Crystal  Space group  Functional  Permittivity at 633 nm (ε1)
scandium beryllium vanadium carbide (Sc$_2$BeV$_2$C$_5$)  I$\bar{4}$3d  ML-DFT-r2SCAN  3.5
AsRhSe$_4$  C2/m  ML-r2SCAN+rVV10  13.2
strontium platinum carbide (Sr$_4$Pt$_3$C$_5$)  C2/m  ML-DFT-r2SCAN  4.5
MnW$_2$Rh$_9$ intermetallic  P4/mmm  ML-DFT-r2SCAN  -1.0
hafnium zirconium boride (HfZrB$_3$)  Cmcm  ML-DFT-r2SCAN  6.3
Sr2Cu4As3Si  P-4m2  ML-DFT-r2SCAN  0.7
MgGaNi10As4  R3m  ML-DFT-r2SCAN  -3.9
La$_2$Pt$_2$Ag$_3$ intermetallic  C2/m  ML-DFT-r2SCAN  -0.9
BaAuCd intermetallic  Pnma  ML-DFT-r2SCAN  -3.8
EuPdZn$_2$ intermetallic  Cmcm  ML-DFT-r2SCAN  -8.8
La$_3$SnPtRh$_2$ intermetallic  P2$_1$/c  ML-DFT-r2SCAN  2.3
Hf2MgAu8  P4/mmm  ML-DFT-r2SCAN  -4.4
Y12Ni5Sn  Immm  ML-DFT-r2SCAN  -1.0
U$_3$Zn$_8$Pt$_6$ intermetallic  P$\bar{6}$2m  ML-DFT-r2SCAN  -4.7
Sr$_6$Hf$_{10}$Cr$_3$Au$_3$N$_{11}$  P4/mmm  ML-DFT-r2SCAN  3.3
LaTi$_2$Al$_4$ intermetallic  I4/mmm  ML-DFT-r2SCAN  2.7
Tm2Co3Sn5  Ibam  ML-DFT-r2SCAN  6.5
Pd$_5$Al$_4$ intermetallic  C2/m  ML-DFT-r2SCAN  -8.6
Au7Cu3  C2/m  ML-DFT-r2SCAN  -9.1
W$_5$CaIr$_4$ intermetallic  P4/mmm  ML-DFT-r2SCAN  5.4
Mg$_2$HfZn$_9$ intermetallic  R$\bar{3}$m  ML-DFT-r2SCAN  1.2
Y2PdPtCu2Al2  P-4m2  ML-DFT-r2SCAN  -8.4
CaSm$_3$Co$_2$Ge$_6$Rh$_8$  I4/mmm  ML-DFT-r2SCAN  0.7
CaY$_7$Co$_{51}$Pt$_2$ intermetallic  Pmmm  ML-DFT-r2SCAN  -5.4